Within ML-r2SCAN, quasi-harmonic to first order, Y$_{2}$Si$_{9}$Os$_{2}$Ru$_{5}$ (space group P4$_{2}$/mnm, no. 136) is found to have a mean linear thermal expansion coefficient at 300 K from r2SCAN of 6.8 10⁻⁶/K. RhGaO$_{3}$ (space group P6$_{3}$22, no. 182) was studied in ML-r2SCAN, quasi-harmonic to first order, where its mean linear thermal expansion coefficient at 300 K from r2SCAN equals 5.6 10⁻⁶/K. Within ML-r2SCAN, VCr$_{2}$ (space group Fd-3m, no. 227) is found to have a direction-averaged coefficient of linear thermal expansion (CLTE) at 300 K of 5.8 10⁻⁶/K. Ca$_{7}$CdZr$_{12}$O$_{32}$ (space group Cm, no. 8) was studied in ML-r2SCAN, quasi-harmonic to first order, where its mean linear thermal expansion coefficient at 300 K from r2SCAN equals 7.2 10⁻⁶/K. Within ML-r2SCAN, quasi-harmonic to first order, RbHgPO$_{4}$ (space group Cmcm, no. 63) is found to have a mean linear thermal expansion coefficient at 300 K from r2SCAN of 17.2 10⁻⁶/K. Within ML-r2SCAN, Ge3PtO8 (space group P21/m) is found to have a direction-averaged coefficient of linear thermal expansion (CLTE) at 300 K of 5.0 10⁻⁶/K. Within ML-r2SCAN, quasi-harmonic to first order, MgSr$_{3}$TiB$_{3}$P$_{3}$O$_{18}$ (space group P-6c2, no. 188) is found to have a mean linear thermal expansion coefficient at 300 K from r2SCAN of 4.6 10⁻⁶/K. Within ML-r2SCAN, quasi-harmonic to first order, TbBaB$_{5}$O$_{10}$ (space group P2$_{1}$/c, no. 14) is found to have a mean linear thermal expansion coefficient at 300 K from r2SCAN of 6.8 10⁻⁶/K.